Within ML-DFT-r2SCAN, the (201) face of Bi₂AcO₄At (P4/mmm, No. 123) is found to have a surface energy σ of 0.48 J m-2.
CuCrHfSe4 (Imma) was studied in ML-r²SCAN+D4, where its shear elastic modulus equals 33.0 GPa.
Within ML-PBEsol + SOC, Zr₄NSe₅ (C2/m, No. 12) is found to have an electrical resistivity at 300 K of 115 μΩ-cm.
A neutral Ga-site vacancy (V_Ga) in Ga₂Ta₂C (Cmcm, No. 63) (Ga-rich) was studied in ML-DFT-r2SCAN, where its formation energy equals 1.22 eV.
a-Al₀.₅₇Si₀.₃₃Y₀.₁O₁.₆₆₅ was studied in an ML model of a learned potential, where its specific mass equals 2.91 g cm⁻³.
Within ML-DFT-r2SCAN, Tl5ScS4 (Immm) is found to have a conduction-band effective mass of 0.36 m_0.
Within ML-DFT-r2SCAN, the (213̄1) face of W₂Mo₆In₄₅Mg₁₂La₃ (R3, No. 146) is found to have a r2SCAN Ead(NH₂) of -0.87 eV.
The (110) surface of TlGdTi2O6 (Pmc21) was studied in ML-DFT-r2SCAN, where its IP equals 5.59 eV.
Within ML-r²SCAN+rVV10 with HSE06 band edges, rhombohedral AgScO₂(0001)/tetragonal AlInP₂(100) [zincblende (110)] is found to have a VBO (film relative to the substrate) of -0.71 eV.
Within ML-r²SCAN with HSE06 band edges, the Ge(110)–HfMo₂ interface (remark: this method failed a lab check) is found to have a Schottky barrier to the conduction band of 0.49 eV.
Sr5CuSn4O18 (P1) was studied in ML-DFT-r2SCAN, where its shear elastic modulus equals 37.9 GPa.
CaLi₂OS (P6₃/mmc, No. 194) was studied in ML-r²SCAN+rVV10, where its predicted Eg equals 3.92 eV.
SnIn₂Cu₂S₅ (P1, No. 1) (temperature: 300) was studied in ML-DFT-r2SCAN, where its mean κ_lat at 300 K with no phonon–isotope scattering (r2SCAN phonon BTE) equals 3.4 W/(m K).
Within ML-r²SCAN+rVV10, anosovite-type Ta₃N₅(001) grown on rhombohedral Ga₂O₃(011̄2) (remark: this method failed a lab check) is found to have a work of separation W_sep of 1.97 J m-2.
Within ML-DFT-r2SCAN, the ZnS(110)–Sb interface is found to have an interfacial energy of 0.73 J m-2.
Within ML-r²SCAN+rVV10, SnIn₂Se₅ (P1, No. 1) is found to have a K0 of 20.5 GPa.
The (110) face of Pd₂LaLi₄ (P4₂/mnm, No. 136) was studied in ML-DFT-r2SCAN, where its work function φ equals 2.86 eV.
Within ML-DFT-r2SCAN, GaInLa₂O₆ (P2₁/c, No. 14) (remark: without LO-TO splitting) is found to have a highest phonon wavenumber at q = 0 (without LO–TO splitting) of 648 1/cm.
The (101̄1) face of Ni₆NdGe₄ (P6̄m2, No. 187) was studied in ML-DFT-r2SCAN, where its surface energy σ equals 1.49 J m-2.
A neutral S vacancy in SrSnS2 (I41/amd) (S-rich) was studied in ML-r²SCAN+rVV10, where its formation energy equals 3.27 eV.
Within ML-r²SCAN+rVV10, amorphous Hf73Ta18Zr9 oxide (remark: a learned potential made the glass) is found to have a gravimetric density of 8.90 g cm⁻³.
The (130) face of ordered Ti₃Al₀.₆Ga₀.₄ (P4₂/m, No. 84) was studied in ML-DFT-r2SCAN, where its surface energy σ equals 2.03 J m-2.
Within ML-r²SCAN+rVV10, cubic TaC(100) grown on tetragonal PdHg(110) (remark: this method failed a lab check) is found to have a work of separation W_sep of 1.66 J m-2.
Within ML-DFT-r2SCAN, LaMnSbO6 (P312) is found to have an electronic dielectric constant of 4.55.